K4As2S5 (space group Cm); ML-r²SCAN + spin-orbit coupling; energy separation of the spin-split valence bands: 0.94 meV
BiNiTe (space group P2_13); ML-r²SCAN + spin-orbit coupling; energy separation of the spin-split valence bands: 40.01 meV
K3Rb2Na2Tl3Te5O20 (space group Cmcm); ML-r²SCAN + spin-orbit coupling; energy separation of the spin-split valence bands: 0.00 meV
BaLaCuS3 (space group Pnma); ML-r²SCAN + spin-orbit coupling; energy separation of the spin-split valence bands: 0.00 meV
K4Ba2Pu3Mg3O18 (space group Fm-3m); ML-r²SCAN + spin-orbit coupling; energy separation of the spin-split valence bands: 0.00 meV
KGdBeF6 (space group P2_1/m); ML-r²SCAN + spin-orbit coupling; energy separation of the spin-split valence bands: 0.01 meV
C7H6N4O4 (space group P-1); ML-r²SCAN + spin-orbit coupling; energy separation of the spin-split valence bands: 0.00 meV
Cs2CdSnO4 (space group I-4); ML-r²SCAN + spin-orbit coupling; energy separation of the spin-split valence bands: 0.11 meV
Li23GaBi4Se6S4 (space group P2/m); ML-r²SCAN + spin-orbit coupling; energy separation of the spin-split valence bands: 0.00 meV
Hg2SnGeP4 (space group I-4); ML-r²SCAN + spin-orbit coupling; energy separation of the spin-split valence bands: 0.32 meV
Al2Tl2GeAs4Se14 (space group P6_3/m); ML-r²SCAN + spin-orbit coupling; energy separation of the spin-split valence bands: 0.00 meV
NaAl7ON7H (space group C2/m); ML-r²SCAN + spin-orbit coupling; energy separation of the spin-split valence bands: 0.00 meV